## AlGaAs (Al content 18.75%)/CdS heterojunction, pseudomorphic on GaAs(001)
ML-HSE06+SOC results
remark: this method failed a lab check
conduction band offset E_c(CdS) − E_c(Al0.1875Ga0.8125As): -0.76 eV

## trigonal Sr4Cd2As2S3(01-13) surface (space group P-3m1)
ML-r2SCAN+rVV10 results
ionization potential: 3.74 eV

## hexagonal KLiSn2Te3 (space group P63/mmc)
ML-r2SCAN+rVV10 results
estimated VBM–CBM gap: 0.98 eV

## orthorhombic Ag10P18Ru3Rh5(310) surface (space group Pmc21)
ML-DFT-r2SCAN results
*OOH adsorption energy ΔE from r2SCAN: 3.07 eV

## aluminum hafnium yttrium silicon oxide glass (Al0.33Hf0.32Y0.22Si0.13O1.725)
ML-r2SCAN+rVV10 results
remark: a learned potential made the glass
E: 127 GPa

## YAg on a 4H-SiC(000-1) substrate
ML-r2SCAN with HSE06 band edges results
remark: this method failed a lab check
electron Schottky barrier: 2.04 eV

## monoclinic InGa3N4 (space group C2/c), temperature: 300
ML-DFT-r2SCAN results
mean κ_lat at room temperature with no phonon–isotope scattering (r2SCAN phonon BTE): 77 W/(m K)

## orthorhombic Ca3LaO4F4 (space group Pnma)
ML-r2SCAN+rVV10 results
estimated VBM–CBM gap: 1.24 eV